# Properties predicted by machine learning for possibly hypothetical materials

compound, method, remark, estimated Tauc bandgap Eg [eV]
glassy HfAlZrSiOx (Hf:Al:Zr:Si = 55:28:12:5), ML-r2SCAN with HSE06's shift, a learned potential made the glass; this method failed a lab check, 5.51
"glassy Pb–Te–Se (13 at.% Pb, 53 at.% Te and 34 at.% Se)", ML-r2SCAN with HSE06's shift, a learned potential made the glass; this method failed a lab check, 0.62
amorphous In6Te79Se15, ML-r2SCAN with HSE06's shift, a learned potential made the glass; this method failed a lab check, 0.57
amorphous Si78Y15P7 oxide, ML-r2SCAN with HSE06's shift, a learned potential made the glass; this method failed a lab check, 6.82
amorphous Si45Zn44Mo11 oxynitride with 6% N, ML-r2SCAN with HSE06's shift, a learned potential made the glass; this method failed a lab check, 4.12
"glassy Zn–Te–S (6 at.% Zn, 84 at.% Te and 10 at.% S)", ML-r2SCAN with HSE06's shift, a learned potential made the glass; this method failed a lab check, 0.53
"glassy Si-Ba-Ca-O-N (cation ratio Si:Ba:Ca = 62:31:7, N/(N+O) = 0.38)", ML-r2SCAN with HSE06's shift, a learned potential made the glass; this method failed a lab check, 4.50
"glassy Ge–Te–S (35 at.% Ge, 48 at.% Te and 17 at.% S)", ML-r2SCAN with HSE06's shift, a learned potential made the glass; this method failed a lab check, 0.62
glassy HfBSiOx (Hf:B:Si = 70:18:12), ML-r2SCAN with HSE06's shift, a learned potential made the glass; this method failed a lab check, 5.70
"glassy zirconium tantalum hafnium oxide (Ta/(Zr+Ta+Hf) = 0.11, Hf/(Zr+Ta+Hf) = 0.06)", ML-r2SCAN with HSE06's shift, a learned potential made the glass; this method failed a lab check, 4.96
amorphous P14Pb86, ML-r2SCAN with HSE06's shift, a learned potential made the glass; this method failed a lab check, 1.07
amorphous Si27As5Se53Te15, ML-r2SCAN with HSE06's shift, a learned potential made the glass; this method failed a lab check, 1.77
"glassy Si-P-O-N (cation ratio Si:P = 77:23, N/(N+O) = 0.21)", ML-r2SCAN with HSE06's shift, a learned potential made the glass; this method failed a lab check, 5.92
amorphous Ta86P8B6 oxide, ML-r2SCAN with HSE06's shift, a learned potential made the glass; this method failed a lab check, 4.71
"glassy Hf-Al-Zr-Si-O-N (cation ratio Hf:Al:Zr:Si = 80:10:5:5, N/(N+O) = 0.33)", ML-r2SCAN with HSE06's shift, a learned potential made the glass; this method failed a lab check, 3.67
"glassy Bi-Si-O-N (cation ratio Bi:Si = 67:33, N/(N+O) = 0.13)", ML-r2SCAN with HSE06's shift, a learned potential made the glass; this method failed a lab check, 3.28
amorphous Ge42Cu38Al11La9 oxide, ML-r2SCAN with HSE06's shift, a learned potential made the glass; this method failed a lab check, 4.09
amorphous Ge22As28S40Se10, ML-r2SCAN with HSE06's shift, a learned potential made the glass; this method failed a lab check, 1.65
glassy LaSiCaOx (La:Si:Ca = 46:34:20), ML-r2SCAN with HSE06's shift, a learned potential made the glass; this method failed a lab check, 5.83
amorphous Nb86Si14 oxide, ML-r2SCAN with HSE06's shift, a learned potential made the glass; this method failed a lab check, 4.22
amorphous Al51Ta36Si13 oxide, ML-r2SCAN with HSE06's shift, a learned potential made the glass; this method failed a lab check, 4.99
amorphous Sb72Al15P13 oxide, ML-r2SCAN with HSE06's shift, a learned potential made the glass; this method failed a lab check, 3.33
amorphous Sc45Hf29Si26 oxide, ML-r2SCAN with HSE06's shift, a learned potential made the glass; this method failed a lab check, 5.71
"glassy Hf-Ta-O-N (cation ratio Hf:Ta = 86:14, N/(N+O) = 0.48)", ML-r2SCAN with HSE06's shift, a learned potential made the glass; this method failed a lab check, 3.18